Surrogate-model predictions

We ran surrogate r2SCAN+rVV10 on P-6m2 MoC(10-10) on P42/mnm Ti2N(110) and found that its work of separation is 5.18 J m⁻².

When NbTe2 (20-1) (C2/m) covered by CoSi (111) (P213) is calculated with surrogate r2SCAN+rVV10, the work of separation is 2 J m⁻².

We ran surrogate r2SCAN+rVV10 on TbMg (111) (Pm-3m) covered by Ti (0001) (P63/mmc) and found that its work of separation is 2.6 J m⁻².

We ran surrogate r2SCAN+rVV10 on TiN (100) (Fm-3m) covered by TiSe2 (0001) (P-3m1) and found that its work of separation is 1.19 J m⁻².

When YScO3 (100) (Pnma) covered by BaB2Se6 (001) (Cmce) is calculated with surrogate r2SCAN+rVV10, the work of separation is 0.5 J m⁻².

We ran surrogate r2SCAN+rVV10 on Ba2SnO4 (001) (I4/mmm) covered by MoSi2 (101) (I4/mmm) (remark: this method failed a lab check: work of separation) and found that its work of separation is 1.34 J m⁻².

When Pm-3m VIr3(111) on Pa-3 PdSb2(100) is calculated with surrogate r2SCAN+rVV10, the work of separation is 2.49 J m⁻².

When CaAgP (10-10) (P-62m) covered by Cu3Al (021) (Pmmn) is calculated with surrogate r2SCAN+rVV10 (remark: this method failed a lab check: work of separation), the work of separation is 2.13 J m⁻².

When SrSn (001) (Cmcm) covered by Ru5Si3 (010) (Pbam) is calculated with surrogate r2SCAN+rVV10, the work of separation is 1.97 J m⁻².

We ran surrogate r2SCAN+rVV10 on MgSc2S4 (110) (Fd-3m) covered by Cu (110) (Fm-3m) (remark: this method failed a lab check: work of separation) and found that its work of separation is 1.26 J m⁻².

We ran surrogate r2SCAN+rVV10 on Al (100) (Fm-3m) covered by ZrB2 (0001) (P6/mmm) and found that its work of separation is 3.93 J m⁻².

We ran surrogate r2SCAN+rVV10 on BaSb2O6 (11-20) (P-31m) covered by SiSe2 (100) (Ibam) and found that its work of separation is 0.22 J m⁻².

We ran surrogate r2SCAN+rVV10 on Fm-3m LaH2(111) on P63mc CdS(10-10) (remark: this method failed a lab check: work of separation) and found that its work of separation is 1.29 J m⁻².

When Pm-3m SrMg(100) on P42/mnm NiF2(100) is calculated with surrogate r2SCAN+rVV10 (remark: this method failed a lab check: work of separation), the work of separation is 0.99 J m⁻².

We ran surrogate r2SCAN+rVV10 on OsSi (100) (P213) covered by NbRu (101) (P4/mmm) (remark: this method failed a lab check: work of separation) and found that its work of separation is 5.1 J m⁻².

When P42/mnm MgF2(101) on P-31m BaSb2O6(11-20) is calculated with surrogate r2SCAN+rVV10, the work of separation is 0.92 J m⁻².

We ran surrogate r2SCAN+rVV10 on Au(111) on HfO2(101) (tetragonal zirconia structure) (remark: this method failed a lab check: a work of adhesion's change between two substrates) and found that its work of separation is 0.71 J m⁻².

When Ni3N (0001) (P6322) covered by Ru2Si (001) (Pnma) is calculated with surrogate r2SCAN+rVV10, the work of separation is 4.23 J m⁻².

We ran surrogate r2SCAN+rVV10 on I-42m Zr3GeO8(001) on I4/mcm Ba3SiO5(112) and found that its work of separation is 0.57 J m⁻².

We ran surrogate r2SCAN+rVV10 on Rh(111) on MgTiO3(10−14) (ilmenite structure) (remark: this method failed a lab check: a work of adhesion's change between two substrates) and found that its work of separation is 1.2 J m⁻².

We ran surrogate r2SCAN+rVV10 on KYS2 (10-14) (R-3m) covered by FeCo (110) (Pm-3m) (remark: this method failed a lab check: work of separation) and found that its work of separation is 1.15 J m⁻².

When Ta2B (101) (I4/mcm) covered by Nb2Se (100) (C2/m) is calculated with surrogate r2SCAN+rVV10, the work of separation is 2.97 J m⁻².

We ran surrogate r2SCAN+rVV10 on ZnF2 (101) (P42/mnm) covered by CuAu3 (111) (Pm-3m) (remark: this method failed a lab check: work of separation) and found that its work of separation is 0.67 J m⁻².

We ran surrogate r2SCAN+rVV10 on Sb(0001) on LiGaO2(100) (β-NaFeO2 structure) (remark: this method failed a lab check: a work of adhesion's change between two substrates) and found that its work of separation is 0.73 J m⁻².

When W (110) (Im-3m) covered by Ti3AlN (100) (Pm-3m) is calculated with surrogate r2SCAN+rVV10, the work of separation is 4.21 J m⁻².

When BaF2 (110) (Fm-3m) covered by In4Te3 (010) (Pnnm) is calculated with surrogate r2SCAN+rVV10, the work of separation is 0.25 J m⁻².

We ran surrogate r2SCAN+rVV10 on BaMg2P2 (10-11) (P-3m1) covered by NbRu (110) (P4/mmm) (remark: this method failed a lab check: work of separation) and found that its work of separation is 1.7 J m⁻².

We ran surrogate r2SCAN+rVV10 on CaGeN2 (100) (I-42d) covered by Ti5Te4 (110) (I4/m) (remark: this method failed a lab check: work of separation) and found that its work of separation is 2.02 J m⁻².

When Ni2Si (101) (Pnma) covered by Ti3B4 (001) (Immm) is calculated with surrogate r2SCAN+rVV10, the work of separation is 4.05 J m⁻².

When Mo3Ge (111) (Pm-3n) covered by Au (100) (Fm-3m) is calculated with surrogate r2SCAN+rVV10, the work of separation is 3.43 J m⁻².

When CaI2 (0001) (P-3m1) covered by Sc5Ge3 (10-10) (P63/mcm) is calculated with surrogate r2SCAN+rVV10 (remark: this method failed a lab check: work of separation), the work of separation is 0.34 J m⁻².

When ZrSi2 (021) (Cmcm) covered by MnSb (10-10) (P63/mmc) is calculated with surrogate r2SCAN+rVV10, the work of separation is 1.73 J m⁻².